In-La-Co compound InLa8Co4 [I4/m] | ML-r2SCAN | single-crystal elastic constant C13 27 GPa
barium indium hafnium oxide Ba2InHfO6 [P21/c] | ML-r2SCAN | single-crystal elastic constant C13 98 GPa
Sc4SbSnN2 [P-6m2] | ML-r2SCAN | single-crystal elastic constant C13 72 GPa
Hf4MgSi3 [R3] | ML-r2SCAN | single-crystal elastic constant C13 66 GPa
zirconium zinc cobalt antimonide Zr5Zn4Co2Sb6 [I-4m2] | ML-r²SCAN+rVV10 | single-crystal elastic constant C13 62 GPa
Co4GeP3 [Pm] | ML-r2SCAN | single-crystal elastic constant C13 130 GPa
lanthanum cobalt tin germanide La8Co2Sn2Ge3 [P4/nmm] | ML-r2SCAN | single-crystal elastic constant C13 35 GPa
Ti-Pt-Ni compound Ti5Pt4Ni [P4/mmm] | ML-r2SCAN | single-crystal elastic constant C13 143 GPa
Mg-Zr-Ti compound MgZr2Ti [P4/mmm] | ML-r2SCAN | single-crystal elastic constant C13 61 GPa
Ca-Ga-Pd-Rh compound Ca15Ga5Pd3Rh [R-3m] | ML-r2SCAN | single-crystal elastic constant C13 23 GPa
Ba-Pd-Cu compound Ba6PdCu [R-3] | ML-r2SCAN | single-crystal elastic constant C13 7 GPa
Ti4ZnSi2Mo4 [P4/mmm] | ML-r2SCAN | single-crystal elastic constant C13 126 GPa
ZnGe4Au3 [P63/mmc] | ML-r²SCAN+rVV10 | single-crystal elastic constant C13 75 GPa
Ag2YSiS4 [P2/m] | ML-r2SCAN | single-crystal elastic constant C13 54 GPa
DyMg2In3 [Cmmm] | ML-r2SCAN | single-crystal elastic constant C13 38 GPa
Lu6Hf9Re2Si3Os [C2/c] | ML-r2SCAN | single-crystal elastic constant C13 72 GPa
Ti-Mo-Sn-Mg compound Ti2Mo2SnMg [I-42d] | ML-r2SCAN | single-crystal elastic constant C13 97 GPa
FeNaCa2O3Se [P4/nmm] | ML-r2SCAN | single-crystal elastic constant C13 41 GPa
Au3Ru2Ir9Cu3Fe [P4mm] | ML-r2SCAN | single-crystal elastic constant C13 197 GPa
Y7P2Pd2 [P-31m] | ML-r2SCAN | single-crystal elastic constant C13 45 GPa
Y-Pt-Zn compound Y3Pt4Zn4 [Immm] | ML-r2SCAN | single-crystal elastic constant C13 98 GPa
rhodium indium lead oxide RhInPbO6 [P42nm] | ML-r²SCAN+U | single-crystal elastic constant C13 135 GPa
calcium carbide Ca8C5 [R-3m] | ML-r2SCAN | single-crystal elastic constant C13 17 GPa
V11Rh [P63/mcm] | ML-r2SCAN | single-crystal elastic constant C13 144 GPa
Hg5(TeO3)6Cl2 [P1] | ML-r²SCAN+U+rVV10 | single-crystal elastic constant C13 31 GPa
In3Y5 [Fmmm] | ML-r2SCAN | single-crystal elastic constant C13 34 GPa
Sn3Ni2Ga8Zn8Mg3 [P4mm] | ML-r2SCAN | single-crystal elastic constant C13 56 GPa
barium calcium sulfide BaCaS2 [C2/m] | ML-r2SCAN | single-crystal elastic constant C13 33 GPa
ThGeSe [I4/mmm] | ML-r2SCAN | single-crystal elastic constant C13 59 GPa
strontium yttrium lithium selenide SrYLiSe3 [P21/m] | ML-r²SCAN+rVV10 | single-crystal elastic constant C13 28 GPa
yttrium cobalt beryllium silicide YCoBe2Si2 [Imma] | ML-r2SCAN | single-crystal elastic constant C13 55 GPa
Tm12In3P2Pd3 [P3] | ML-r2SCAN | single-crystal elastic constant C13 47 GPa